Task: estimate the ML-r2SCAN meta-GGA result for NiPuSe(100) in P2_13, cubic.
Answer: Ead of H using r²SCAN -0.56 eV

Q: What does ML-r2SCAN on a learned potential's paths give for In_i diffusion in InSc in Pm-3m, cubic (path: the easiest)?
A: The Em is 0.25 eV.

Task: estimate the ML-r2SCAN+rVV10 result for a-LaMgSiAlOxNy (La:Mg:Si:Al = 34:31:25:10, O:N = 92:8) (remark: a learned potential made the glass).
Answer: modulus of elasticity in tension 95 GPa

Q: What does ML-r2SCAN meta-GGA give for Sr3VZn3N in I4mm?
A: The plasma frequency is 2.50 eV.

Task: estimate the ML-r2SCAN+rVV10 result for a bilayer of NiTe (remark: this method failed a lab check).
Answer: work of separation 0.607 J m-2

Q: What does ML-r2SCAN meta-GGA give for a stack with Ac oxide between amorphous SiO2 and amorphous HfO2 (remark: a learned potential made the glass; this method failed a lab check; the HfO2 is largely crystalline)?
A: The threshold voltage shift is -0.599 V.

Task: estimate the ML-r2SCAN meta-GGA result for Pb3CdCa5(10-10) in P6_3/mcm, hexagonal.
Answer: Ead of O using r²SCAN -1.94 eV

Q: What does ML-r2SCAN meta-GGA give for Ga2ZnSe4 in I-4, tetragonal?
A: The ion-clamped dielectric constant (r²SCAN) is 6.73.

Q: What does ML-r2SCAN meta-GGA give for Sc4CsGeO2Te2 in P4/mmm, tetragonal?
A: The average linear thermal expansion coefficient at room temperature is 15.1 ppm/°C.

Task: estimate the ML-r2SCAN+U result for the (100) surface of NiAl2O4 in Fd-3m.
Answer: surface energy 1.74 J m-2

Task: estimate the ML-r2SCAN+U and HSE06 result for MnFr3F7 in P4/mbm, tetragonal.
Answer: high-frequency relative permittivity 2.48

Q: What does ML-r2SCAN meta-GGA give for a-Al2O3 with a Nb3Mo metal gate (remark: a learned potential made the glass; this method failed a lab check)?
A: The effective work function of the metal on the dielectric is 3.89 eV.

Task: estimate the ML-r2SCAN+rVV10 with HSE06 band edges result for the 1L Bi2Te3/W (111) interface (remark: this method failed a lab check).
Answer: electron Schottky barrier -0.69 eV

Q: What does ML-HSE06 hybrid DFT give for Fe on Se's site in AgCdInSe3 in Cm (remark: further charges may be stable)?
A: The trap level Et − Ev (+1/0) is 0.33 eV.

Q: What does ML-r2SCAN+rVV10 with HSE06 band edges give for spinel MgIn2S4 (100)/fluorite-type HgF2 (100)?
A: The valence band offset Ev(MgIn2S4) − Ev(HgF2) is 1.63 eV.

Q: What does ML-r2SCAN+rVV10 with HSE06 band edges give for orthorhombic BaZnF4 (010)/cubic ZnAl2O4 (110)?
A: The valence band offset Ev(BaZnF4) − Ev(ZnAl2O4) is -2.09 eV.

Task: estimate the ML-r2SCAN meta-GGA result for MoNb2Ta2S10 in C2, monoclinic.
Answer: plasma frequency 1.40 eV

Q: What does ML-r2SCAN meta-GGA give for ordered Zn0.25Mg0.75Se(11-20) in R3m, rhombohedral?
A: The ionization potential is 6.30 eV.

Q: What does ML-r2SCAN meta-GGA give for Al3B2Mo2Os2Pt(110) in Fm-3m, cubic?
A: The vacuum work function is 4.70 eV.

Q: What does ML-r2SCAN meta-GGA give for PdTm6Te12 in C2/m?
A: The heat of formation is -1.28 eV/atom.

Task: estimate the ML-r2SCAN+rVV10 result for Al7W17Ti8(331) in Fm-3m, cubic.
Answer: surface energy 2.93 J m-2

Q: What does ML-r2SCAN meta-GGA give for ScGaAl2S6 in P-1?
A: The static k value is 10.6.

Task: estimate the ML-r2SCAN+rVV10 result for a-Hf0.49La0.22Zr0.21Y0.08O1.85 (remark: a learned potential made the glass).
Answer: gravimetric density 7.53 g/cc

Task: estimate the ML-r2SCAN+rVV10 result for the 1L ZrNCl/ZrC (100) interface.
Answer: Wad (unrelaxed) 0.52 J m-2